Crystal & Space group & Method & Predicted bandgap [eV] \\
\hline
Zn₄B₆O₁₂Te & I4̄3m & ML-GW (G0W0 from r²SCAN) & 7.06 \\